Machine-learning estimates, not calculations

monoclinic HfO2, first-neighbour pair formed by a single Ti atom replacing Hf and Na at a site normally held by Hf by surrogate HSE06 (remark: shallow levels aren't counted) => transition level above valence band (-3/-4) 4.68 eV
SiC in F-43m, Fe(C) diffusing via V(C) in the 0 charge state, 3C by ML-r2SCAN => hopping barrier for long-range diffusion 4.62 eV